A fitted model's guesses for possibly hypothetical materials (not first-principles results)

crystal & space group & case & theory & remark & (+/0) defect level above the top of the valence band [eV] \\
\hline
malayaite (CaSnSiO$_5$) & - & V$_{\mathrm{Si}}$ & ML-r2SCAN with HSE06 band edges & further charges may be stable & 2.31 \\
Ag$_3$TaSe$_2$S$_2$ & Cmm2, no. 35 & Ag$_{\mathrm{Ta}}$ & ML-HSE & further charges may be stable & 0.10 \\
Cd$_4$OTe$_3$ & Pmn2$_1$, no. 31 & O$_{\mathrm{i}}$ & ML-r2SCAN with HSE06 band edges & further charges may be stable & 0.35 \\
Ca$_2$Se$_3$O$_8$ & P4$_3$32, no. 212 & Sm$_{\mathrm{Ca}}$ & ML-r2SCAN with HSE06 band edges & further charges may be stable; 4f levels left out & 3.45 \\
SiC$_2$O$_4$ & Pmna, no. 53 & Ga$_{\mathrm{O}}$ & ML-HSE & further charges may be stable & 2.63 \\
CsCuSiS$_3$ & C2/m, no. 12 & Cu$_{\mathrm{i}}$ & ML-r2SCAN with HSE06 band edges & further charges may be stable & 2.14 \\
thallium nitrite & P3$_1$21, no. 152 & V$_{\mathrm{O}}$ & ML-r2SCAN with HSE06 band edges & further charges may be stable & 1.25 \\
ZnCdO$_2$ & R-3m, no. 166 & Ba$_{\mathrm{O}}$ & ML-HSE & further charges may be stable & 1.60 \\
potassium pertechnetate & I4$_1$/a, no. 88 & H$_{\mathrm{i}}$ & ML-DD-RSH-CAM & further charges may be stable & 4.29 \\
GaAs & F-43m & Ge on Ga's site & ML-HSE & further charges may be stable & 1.36 \\
MgSn(BO$_3$)$_2$ & R-3, no. 148 & N$_{\mathrm{O}}$ & ML-r2SCAN with HSE06 band edges & further charges may be stable & 1.54 \\
AlInO$_3$ & R-3c, no. 167 & N$_{\mathrm{O}}$ & ML-DD-RSH-CAM & further charges may be stable & 2.21 \\
CdSiN$_2$ & Pna2$_1$, no. 33 & O$_{\mathrm{N}}$ & ML-HSE & further charges may be stable & 3.03 \\
LaWO4Cl & Pnma & Se on Cl's site & ML-r2SCAN with HSE06 band edges & further charges may be stable & 2.30 \\
PrOBr & P4/nmm & Se on Br's site & ML-r2SCAN+rVV10 with HSE06 band edges & further charges may be stable; 4f levels left out & 1.22 \\
Ba$_4$Ra$_2$Sr$_2$CaO$_9$ & P2$_1$/c, no. 14 & Ra$_{\mathrm{Ca}}$ & ML-r2SCAN with HSE06 band edges & further charges may be stable & 0.27 \\
Co3ZnSe4 & P-43m & Se on Zn's site & ML-r2SCAN+rVV10 with HSE06 band edges & further charges may be stable & 0.54 \\
AgMg$_2$InTe$_4$ & I-42m, no. 121 & Co$_{\mathrm{Mg}}$ & ML-HSE & further charges may be stable & 0.01 \\
ordered Ba₀.₅Ca₀.₅O & Pnma & La substituting for Ca & ML-DD-RSH-CAM & further charges may be stable & 5.54 \\
scandium(III) sulfide & Fddd, no. 70 & V$_{\mathrm{S}}$ & ML-HSE & further charges may be stable & 1.99 \\
distrontium silicide & Pnma, no. 62 & Ca$_{\mathrm{Sr}}$ & ML-HSE & further charges may be stable & 0.01 \\
palladium diselenide & P2$_1$/c, no. 14 & Pd$_{\mathrm{Se}}$ & ML-r2SCAN+rVV10 with HSE06 band edges & further charges may be stable & 0.21 \\
LiAl(NH2)4 & P21/c & N on Li's site & ML-DD-RSH-CAM & further charges may be stable & 3.53 \\
KSi$_2$P$_3$ & C2/c, no. 15 & V$_{\mathrm{P}}$ & ML-HSE & further charges may be stable & 1.01 \\